Values estimated by a neural network for known or invented materials:

With ML-DFT (r2SCAN), we obtain for ScPtBi in Pnma a bulk resistivity at room temperature of 61 μΩ·cm.
With ML-DFT (r2SCAN), we obtain for Li2Pd3Zn4 in P-3m1 a bulk resistivity at room temperature of 8.6 μΩ·cm.
Calculations on trigonal Ba<sub>3</sub>Fe<sub>2</sub>ScO<sub>9</sub> in P-3m1, No. 164 with ML-DFT (PBEsol) yield a bulk resistivity at room temperature of 86 μΩ·cm.
Calculations on monoclinic MnCoIr<sub>6</sub> in Pc, No. 7 with ML-DFT (r2SCAN) yield a bulk resistivity at room temperature of 30.4 μΩ·cm.
With ML-DFT (PBEsol), we obtain for Rh3Ir4 in Pnma a bulk resistivity at room temperature of 10.0 μΩ·cm.
With ML-DFT (r2SCAN), we obtain for tetragonal CaPdSi<sub>3</sub> in I4mm, No. 107 a bulk resistivity at room temperature of 22.1 μΩ·cm.
With ML-DFT (r2SCAN), we obtain for hexagonal Ba<sub>3</sub>Zn<sub>5</sub>AgSe<sub>2</sub> in P6/mmm, No. 191 a bulk resistivity at room temperature of 75 μΩ·cm.
Calculations on tetragonal Fe<sub>7</sub>In in I4/mmm, No. 139 with ML-DFT (PBEsol) yield a bulk resistivity at room temperature of 19.6 μΩ·cm.
Calculations on orthorhombic CaLa<sub>3</sub>Ge<sub>2</sub> in Pmc2<sub>1</sub>, No. 26 with ML-DFT (r2SCAN) yield a bulk resistivity at room temperature of 235 μΩ·cm.
With ML-DFT (r2SCAN), we obtain for Ba3Hf2Ti14Zn9Au6 in P21/m a bulk resistivity at room temperature of 130 μΩ·cm.
Calculations on rhombohedral LiMg<sub>3</sub>Zn in R3m, No. 160 with ML-PBEsol with spin–orbit coupling yield a bulk resistivity at room temperature of 7.9 μΩ·cm.
Calculations on AuY₄Te₃ in #65 with ML-DFT (r2SCAN) yield a bulk resistivity at room temperature of 65 μΩ·cm.
With ML-DFT (r2SCAN), we obtain for monoclinic Tl<sub>2</sub>Sb<sub>3</sub>Te<sub>6</sub> in C2/m, No. 12 a bulk resistivity at room temperature of 119 μΩ·cm.
Calculations on cubic Y<sub>4</sub>Bi<sub>3</sub>Te in Pm-3m, No. 221 with ML-DFT (r2SCAN) yield a bulk resistivity at room temperature of 26.0 μΩ·cm.
With ML-DFT (PBEsol), we obtain for tetragonal ScLa<sub>2</sub>B<sub>2</sub> in I4/mmm, No. 139 a bulk resistivity at room temperature of 70 μΩ·cm.
With ML-DFT (r2SCAN), we obtain for rhombohedral InCa<sub>6</sub>N<sub>4</sub> in R-3m, No. 166 a bulk resistivity at room temperature of 44.6 μΩ·cm.